| Formula | Functional | Remark | Work of separation with slabs frozen at the interface geometry [J/m2] |
|---|---|---|---|
| amorphous Al$_{2}$O$_{3}$/crystalline IrMo interface | ML-r²SCAN | a learned potential made the glass | 2.37 |
| crystalline HfMg on amorphous HfO2 with 7 O/nm² between them | ML-r²SCAN | a learned potential made the glass | 3.20 |